Rough figures, taken from calculations and perturbed at random

4H-SiC (P63mc), C atom occupying a Si site paired with a Ti atom occupying a Si site
functional: approximate HSE06
binding energy at E_F = the valence band's top: 0.19 eV

α-Al2O3, single C atom replacing Al next to substitutional Ge on the Al site
functional: approximate HSE06
binding energy for E_F pinned at the valence band's top: -0.57 eV

diamond (C), first-neighbour pair formed by substitutional S on the C site and one N atom in place of a host C atom
functional: approximate HSE06
binding energy (positive if they attract) (N_C(+1) + S_C(+1) → N_C–S_C(+2)): 0.5 eV

monoclinic ZrO2, Si substituting for Zr adjacent to Nb substituting for Zr
functional: approximate HSE06
binding energy of the 0 complex: -0.57 eV

wurtzite GaN (P63mc), C_Ga-Sn_Ga pair
functional: approximate HSE06
binding energy (positive if they attract) (Fermi level at the conduction band's bottom): 1.61 eV

polar orthorhombic HfO2, complex of Al in place of one Hf atom and a La atom occupying a Hf site
functional: approximate HSE06
remark: the host may rearrange around Al_Hf–La_Hf(+1); the host may rearrange around La_Hf(+1)
binding energy (positive if they attract) (Al_Hf(0) + La_Hf(+1) → Al_Hf–La_Hf(+1)): 1.47 eV

w-AlN, Ge_Al-V_N complex
functional: approximate HSE06
remark: Ge_Al–v_N(-4) may not be converged
binding energy (Fermi level at the conduction band's bottom): 3.41 eV

HfSiO4 (I41/amd), N occupying one O site directly beside substitutional P on the Si site
functional: approximate HSE06
binding energy (positive if they attract) (between neutral defects): 5.11 eV

zinc-blende ZnSe (F-43m), complex of chlorine in place of one selenium atom and nitrogen substituting for selenium
functional: approximate HSE06
binding energy (positive if they attract) (Fermi level at mid-gap): 0.56 eV

Ge-I, C occupying one Ge site as a nearest neighbour of the Li interstitial
functional: approximate HSE06
energy gain upon C_Ge(0) + Li_i(+1) → C_Ge–Li_i(+1): 0.13 eV

α-quartz SiO2, Ge_Si substitutional defect and one Ge atom in place of a host Si atom on neighbouring sites
functional: approximate HSE06
binding energy with pair and constituents neutral: 0.22 eV

B3 AlAs, H interstitial as a nearest neighbour of the Al vacancy
functional: approximate HSE06
remark: v_Al–H_i can rearrange into a lower defect; v_Al can rearrange into a lower defect
binding energy (attraction positive) for v_Al(-1) + H_i(-1) → v_Al–H_i(-2): 2.17 eV